Predictions of a model fitted to DFT for known or invented materials.

With ML-r2SCAN, we obtain for tetragonal Ta-Nb-Cr compound Ta4NbCr5 (space group P4/mmm) a transverse acoustic velocity of 2.46 km/s.
Calculations on Zn2Zr (space group C2/c) with ML-r2SCAN yield a transverse acoustic velocity of 2.99 km/s.
Calculations on monoclinic CdNpAsCl11 (space group C2/m) with ML-r2SCAN+rVV10 yield a transverse acoustic velocity of 1.42 km/s.
With ML-r2SCAN+U, we obtain for rhombohedral Ge3VSb2P6O24 (space group R3) a transverse acoustic velocity of 2.86 km/s.
With ML-r2SCAN, we obtain for orthorhombic Mo-Pd-Ni compound MoPdNi (space group Imm2) a transverse acoustic velocity of 3.08 km/s.
With ML-r2SCAN+U, we obtain for Sr2MnVO7 (space group Cm) a transverse acoustic velocity of 2.59 km/s.
With ML-r2SCAN, we obtain for ScCo4Ge6 (space group I-42m) a transverse acoustic velocity of 3.01 km/s.
With ML-r2SCAN+U, we obtain for trigonal barium calcium oxide BaCa2O3 (space group P3) a transverse acoustic velocity of 3.22 km/s.
With ML-r2SCAN, we obtain for hexagonal Ca-Ir-Al compound Ca2Ir3Al (space group P6_3/mmc) a transverse acoustic velocity of 2.18 km/s.
With ML-r2SCAN, we obtain for monoclinic Zr-Al-Nb compound ZrAl2Nb6 (space group C2/m) a transverse acoustic velocity of 2.65 km/s.
With ML-r2SCAN, we obtain for monoclinic NiAsTe (space group Pc) a transverse acoustic velocity of 2.50 km/s.
With ML-r2SCAN, we obtain for Ba3Al2Ge2 (space group Immm) a transverse acoustic velocity of 2.28 km/s.
With ML-r2SCAN, we obtain for monoclinic La-Ni-Al compound La8NiAl2 (space group C2/m) a transverse acoustic velocity of 1.58 km/s.
Calculations on tetragonal silver mercury scandium telluride Ag3Hg2Sc3Te8 (space group P-4) with ML-r2SCAN+rVV10 yield a transverse acoustic velocity of 1.32 km/s.
Calculations on tetragonal Zr-Mo-Sn compound ZrMoSn4 (space group I4/mcm) with ML-r2SCAN yield a transverse acoustic velocity of 2.78 km/s.
With ML-r2SCAN, we obtain for monoclinic Y-Cu-Al compound Y3Cu2Al4 (space group C2/m) a transverse acoustic velocity of 3.43 km/s.
Calculations on orthorhombic gallium sulfide Ga4S3 (space group Pnnm) with ML-r2SCAN+rVV10 yield a transverse acoustic velocity of 2.53 km/s.
Calculations on monoclinic Ca3In2P4O16 (space group P2_1/c) with ML-r2SCAN yield a transverse acoustic velocity of 3.31 km/s.
Calculations on tetragonal titanium aluminum gallium silicide Ti4AlGa6Si (space group I-4m2) with ML-r2SCAN yield a transverse acoustic velocity of 3.78 km/s.
Calculations on tetragonal lanthanum cerium magnesium carbide LaCe2MgC (space group P4/mmm) with ML-r2SCAN yield a transverse acoustic velocity of 2.42 km/s.
With ML-r2SCAN, we obtain for rhombohedral Hf-Ti-Ni compound Hf2Ti3Ni (space group R-3m) a transverse acoustic velocity of 2.30 km/s.
With ML-r2SCAN, we obtain for tetragonal barium cobalt silver nitride BaCoAgN (space group P4/nmm) a transverse acoustic velocity of 1.99 km/s.
With ML-r2SCAN, we obtain for Ag2SnPSe4 (space group P1) a transverse acoustic velocity of 1.52 km/s.
With ML-r2SCAN, we obtain for triclinic thulium ruthenium germanide TmRu2Ge2 (space group P-1) a transverse acoustic velocity of 2.47 km/s.